# Approximate values from a learned model for known or invented materials

Calculations on Fm-3m KBr(100) on Pbcn CaNb2O6(100) with ML-r2SCAN+rVV10 (remark: this method failed a lab check) yield a work of separation of 0.69 J/m².

Calculations on Cmcm InI(001) on R-3m GeSb2Te4(0001) with ML-r2SCAN+rVV10 (remark: this method failed a lab check) yield a work of separation of 0.31 J/m².